Estimated by a model fitted to DFT

compound, case, functional, remark, result
ZB GaAs, single Nb atom replacing Ga adjacent to O substituting for As, estimated HSE06, shallow levels aren't counted, "+1/-1 level, VBM-referenced 0.97 eV"
α-quartz SiO2, Sn on Si's site next to a vacancy of Si, ML-HSE06, shallow levels aren't counted, energy of the -2/-4 transition above the valence band top 5.72 eV